Approximate values: calculated results with some random noise added.

Next is the Cd0.3125Hg0.6875S–CdS heterointerface on a (001) Hg0.6875Mg0.3125S substrate, where approximate HSE06 with spin–orbit coupling puts the electron barrier from the first layer into the second at 0.56 eV.
For the InSb0.25As0.75–Ga0.4375Al0.5625Sb heterointerface on a (001) GaSb substrate, the electron barrier from the first layer into the second at the approximate HSE06 with spin–orbit coupling level of theory is 1.77 eV.
The approximate HSE06 with spin–orbit coupling result for the electron barrier from the first layer into the second of Ge/Al0.6875Ga0.3125As on Ge(110) (remark: this method failed a lab check: barrier for electrons) is 0.29 eV.
For the electron barrier from the first layer into the second of Si0.3125Ge0.6875/Si0.125Ge0.875 on Ge(110), approximate HSE06 with spin–orbit coupling yields -0.10 eV.
Checked the approximate HSE06 with spin–orbit coupling electron barrier from the first layer into the second for In0.9375Ga0.0625As0.375P0.625/In0.25Al0.75As on InP(001) and got 0.6 eV.
Density functional theory with approximate HSE06 with spin–orbit coupling puts the electron barrier from the first layer into the second for InP/In0.8125Al0.1875As0.0625P0.9375 on InP(001) at 0.3 eV.
The electron barrier from the first layer into the second for the β-Ga1.5In0.5O3–β-Al0.75In0.5Ga0.75O3 heterointerface on a (−201) β-Al0.75In0.5Ga0.75O3 substrate, according to approximate dielectric-dependent hybrid with spin–orbit coupling, is 0.1 eV.
For the In0.1875Al0.125Ga0.6875N–AlN heterointerface on a (0001) GaN substrate, approximate HSE06 with spin–orbit coupling gives the electron barrier from the first layer into the second as about 1.76 eV.
Approximate HSE06 with spin–orbit coupling predicts the electron barrier from the first layer into the second for In0.125Ga0.875N/GaN on Al0.125Ga0.875N(0001) to be about 0.4 eV.
In this work, the electron barrier from the first layer into the second for the YLuO3–SrTi0.75Zr0.25O3 heterointerface on a (001) YLuO3 substrate (remark: this method failed a lab check: barrier for electrons) at the approximate dielectric-dependent hybrid with spin–orbit coupling level is -2.98 eV.
For the Hg0.4375Zn0.5625S0.625Se0.0625Te0.3125–Hg0.0625Mg0.9375S0.6875Te0.3125 heterointerface on a (001) InP substrate, we find the approximate HSE06 with spin–orbit coupling electron barrier from the first layer into the second to be 0.95 eV.
Q: What is the approximate HSE06 with spin–orbit coupling electron barrier from the first layer into the second for the In0.4375Ga0.5625As0.125P0.875–MgS0.75Se0.125Te0.125 heterointerface on a (110) GaAs substrate (remark: this method failed a lab check: barrier for electrons)? A: about 0.43 eV.
Within approximate HSE06 with spin–orbit coupling, the electron barrier from the first layer into the second for the Si0.28125Ge0.59375Sn0.125–Ge heterointerface on a (001) Ge substrate comes to about -0.1 eV.
Approximate HSE06 with spin–orbit coupling predicts the electron barrier from the first layer into the second for the Ga0.1875Al0.8125As–In0.0625Ga0.9375As0.0625P0.9375 heterointerface on a (001) GaAs substrate to be about -0.28 eV.
This section concerns In0.0625Al0.9375P/GaP on GaP(001), whose electron barrier from the first layer into the second in approximate HSE06 with spin–orbit coupling is about 0.7 eV.
